| formula | space group | case | functional | total energy change on exchanging the positions of two nearby atoms [eV] |
|---|---|---|---|---|
| Ag3VSe4 | P-43m | Ag and V on each other's sites, charge: 0 | ML-r2SCAN | 2.50 |
| Na4Ag8Te3Se3 | C2/m, #12 | Te–Ag antisite pair, charge: 0 | ML-r2SCAN | 2.02 |